# Estimates from a network trained on simulations for real and hypothetical materials (not simulated directly)

[ML-DFT-r2SCAN] RhTe deposited on AlAs (001): interface energy E_int = 0.5 J/m^2
[ML-r2SCAN+rVV10] Sc₅Sb₄S (I4/mmm): G-modulus = 44 GPa